Task: estimate the ML-DFT (r2SCAN) result for Y3N2(11-23) (space group R-3c, rhombohedral).
Answer: adsorption energy of H by r2SCAN -1.36 eV